Estimates from a network trained on simulations for real and hypothetical materials (not first-principles results).

monoclinic ScIr₈Sb₂ in C2/m by ML-r²SCAN -> 450 nm reflectance 60 %
ScTi8InO16 in P21/m by ML-r2SCAN+U shifted to the HSE06 gap -> refractive index in the long-wavelength limit 2.4